These calculated values have been blurred a little, so none is exact.

This section concerns a substitutional Sn atom paired with a Co interstitial defect in diamond cubic Si (#227), whose binding energy E_b for neutral pair from neutral constituents (> 0 is attractive) in approximate DFT-HSE06 is -0.10 eV.
Within approximate DFT-HSE06, the binding energy E_b for neutral pair from neutral constituents (> 0 is attractive) for N at the O position paired with an O-site vacancy in hafnon (HfSiO4) comes to about 1.09 eV.
Checked the approximate DFT-r2SCAN E_mig for 3D diffusion for Si migration by the vacancy mechanism in Ta (Im-3m, bcc, on Ta's site, paired with a vacancy of Ta) and got about 1.4 eV.
Note on In for Si in plane 4 (site 4, with 4 Si as neighbours) at a contact of amorphous Ti0.50Si0.50 on Si, sample 3: electron injection barrier shift with approximate HSE06 + spin-orbit coupling is 0.74 eV.
The migration barrier height along [0 1 0] for N migration by the vacancy mechanism in Ga2O3 (C2/m, β-phase, on O's site, paired with a vacancy of O, charge -1), according to approximate DFT-HSE06, is 3.8 eV.
Our approximate DFT-HSE06 estimate of the E_mig for 3D diffusion for Si hopping between interstitial positions in zincblende ZnSe (#216, q = +2) is 0.69 eV.
The approximate r²SCAN+rVV10 with HSE06 band edges number for the hole barrier from phosphorene into GeSe of GeSe on phosphorene (remark: this method failed a lab check: barrier for holes) is 0.00 eV.
Going by approximate DFT-HSE06, the charge-state transition level (-/2-) referenced to the VBM for B at the Al position paired with Li at the Al position in wurtzite AlN (#186) should be 1.85 eV.
Here the hole barrier from CeO2 into InGaO3 for the CeO2 (111) (Fm-3m)/InGaO3 (0001) (P6_3/mmc) interface is given by approximate r²SCAN+rVV10 with HSE06 band edges as about 0.79 eV.
For a system consisting of a substitutional Al atom paired with a substitutional Sb atom in diamond-cubic Ge, the approximate DFT-HSE06 binding energy E_b for neutral pair from neutral constituents (> 0 is attractive) is about 1.48 eV.
This section concerns crystalline HfScN2 on a-ZrO2, interfacial oxygen 7 nm⁻² (remark: a learned potential made the glass), whose unrelaxed work of separation in approximate DFT-r2SCAN is about 6.5 J/m2.
For Sc in place of Al or Ga at the interface of Al0.5Ga0.5As on GaAs(001) (1.56×10¹⁴ per cm²), approximate DFT-HSE06 gives the bulk-to-interface segregation energy ΔE_seg (GaAs bulk reference) as about -0.1 eV.
Approximate DFT-r2SCAN | an interstitial Li atom at the Si0.5Ge0.5-on-Si(110) interface (1.19·10¹⁴ at./cm²) (remark: the alloy is an ordered stand-in) | segregation energy relative to bulk silicon | about -0.08 eV
For monolayer MgBr2 stacked on monolayer WSe2 (remark: this method failed a lab check: barrier for holes), approximate r²SCAN+rVV10 with HSE06 band edges gives the hole barrier from WSe2 into MgBr2 as 3.34 eV.
Q: What is the approximate DFT-r2SCAN mean segregation energy ΔE_seg per point defect for a (10-15) ruthenium grain boundary decorated with an interstitial S atom in void 3 and a substitutional O atom on the dilated lattice site? A: about -1.6 eV.
Based on approximate DFT-r2SCAN, the 3D migration energy E_m (upper bound) for Mg hopping between interstitial positions in ordered ferroelectric Hf0.5Zr0.5O2 (#7, q = +2) is estimated at about 3.94 eV.
Checked the approximate DFT-r2SCAN bulk-to-interface segregation energy ΔE_seg (Si0.75Ge0.25 bulk reference) for Be in place of Ge or Si at the interface of Si on Si0.75Ge0.25(001) (1.66×10¹⁴ per cm²) (remark: the alloy is an ordered stand-in) and got 0.00 eV.
With exchange and correlation described by approximate HSE06 + spin-orbit coupling, the impurity segregation energy from the bulk for a substitutional tin impurity at the amorphous-Ti0.50Si0.50-on-Si contact (sample 7, atomic plane 1, Si site 3, first shell of 4 Ti and 2 Si) is about 0.16 eV.
